To the reader: each result here is what a machine-learned model estimates the named functional would give, not a calculation or measurement. Some random noise has been added.

If you need the relaxed work of adhesion for the Pt(111)/Ni2B(101) junction incorporating 4.2 atoms/nm² of sulfur (remark: this method has passed no lab check, and failed one on pairs that react), ML-estimated r2SCAN+rVV10 gives about 2.3 J/m^2.
Q: What is the ML-estimated r2SCAN+rVV10 relaxed work of separation for Cu(111) deposited over a sheet density of 1.1e15 fluorine atoms per cm² on β-gallia-type Ga2O3(100) (remark: this method failed a lab check: a work of adhesion's change between two substrates)? A: 0.75 J/m^2.
Within ML-estimated r²SCAN, the relaxed work of separation for the interface between Au(111) and HfN(110) containing 6.9 atoms of chlorine per square nanometre (remark: not checked against measurements) comes to 0.13 J/m^2.
With ML-estimated r²SCAN, the separation energy per unit area (after relaxation, impurity kept on the side that minimizes the energy) for an interface holding 8.1 atoms/nm² of nitrogen between Pb(001) and NiSi(011) (remark: not checked against measurements) is 1.01 J/m^2.
Result for an interface holding a sheet density of 1.3e15 chlorine atoms per cm² between Cr(110) and NiGe(210) (remark: not checked against measurements), ML-estimated r²SCAN level, relaxed separation work: about 0.5 J/m^2.
In the case of the Ir(111)-on-ZnO(10-10) interface carrying hydrogen at a coverage of 0.38 ML (remark: this method failed a lab check: a work of adhesion's change between two substrates), the relaxed adhesion energy (work per area to split the interface, minimized over which surface keeps the impurity) from ML-estimated r2SCAN+rVV10 is about 1.41 J/m^2.
Result for the interface between Pt(111) and WO3(001) containing hydrogen at a coverage of 0.20 ML (remark: not checked against measurements), ML-estimated r²SCAN level, relaxed film-substrate work of separation: 0.2 J/m^2.
We report the ML-estimated r2SCAN+rVV10 relaxed film-substrate work of separation for the Ag(001)/Ru-terminated RuSi(111) stack with 7.7e14 atoms/cm² of aluminum between the layers (remark: this method has passed no lab check, and failed one on pairs that react) as about 2.5 J/m^2.
ML-estimated r²SCAN predicts the impurity-modified work of separation for a layer of Sn(100) on a substrate of W-terminated W2B(001) with 0.90 ML of oxygen sandwiched between them (remark: not checked against measurements) to be about 0.63 J/m^2.
Modelling Bi(0001) deposited over 7.9 atoms/nm² of chlorine on TaN-terminated tungsten carbide-type TaN(10-11) (remark: not checked against measurements) with ML-estimated r²SCAN, one finds that the impurity-modified work of separation is 0.1 J/m^2.
Based on ML-estimated r²SCAN, the work of separation after relaxation for a film of Ag(001) on MgF2(100) with 4.8e14 atoms/cm² of manganese at the interface (remark: not checked against measurements) is estimated at about 0.0 J/m^2.
Here the relaxed interfacial work of separation for Ni(001) bonded to TiO2-terminated SrTiO3(001) with manganese at 10.5 atoms per nm² in between (remark: not checked against measurements) is given by ML-estimated r²SCAN as 2.64 J/m^2.
The relaxed work of separation for Rh(111) on WO3(010) with 8.1 boron atoms per square nanometre between them (remark: not checked against measurements), according to ML-estimated r²SCAN, is about 1.3 J/m^2.
